Learned estimates of DFT results for real and hypothetical materials.

With ML-DFT (r2SCAN), we obtain for Y8In2Ga4Ir3Pt (space group Pm) a plasma frequency of 2.71 eV.
With ML-DFT (r2SCAN), we obtain for Ca2Rh4Zn3In (space group P-4m2) a plasma frequency of 3.53 eV.
Calculations on MoHf4Ge3 (space group Pmmm) with ML-DFT (r2SCAN) yield a plasma frequency of 3.29 eV.
Calculations on InNi4Mg (space group F-43m) with ML-DFT (r2SCAN) yield a plasma frequency of 4.50 eV.
Calculations on InHfRh2 (space group I4/mmm) with ML-DFT (r2SCAN) yield a plasma frequency of 4.73 eV.
With ML-DFT (r2SCAN), we obtain for YW3Au4 (space group Pmm2) a plasma frequency of 3.68 eV.
With ML-DFT (r2SCAN), we obtain for ZnRhSr4 (space group C2/c) a plasma frequency of 2.31 eV.
Calculations on ordered BaIn0.5Ga3.5 (space group P-4m2) with ML-DFT (r2SCAN) yield a plasma frequency of 4.02 eV.
Calculations on NaSc33Sb14S7N12 (space group P-3m1) with ML-DFT (r2SCAN) yield a plasma frequency of 2.39 eV.
Calculations on Pd2CoMnY (space group I-4m2) with ML-DFT (r2SCAN) yield a plasma frequency of 3.31 eV.
Calculations on ordered Sr0.5Ca0.5Al3Ga3Rh (space group P4/mmm) with ML-DFT (r2SCAN) yield a plasma frequency of 4.27 eV.
With ML-DFT (r2SCAN), we obtain for Li2CdAl (space group F-43m) a plasma frequency of 6.99 eV.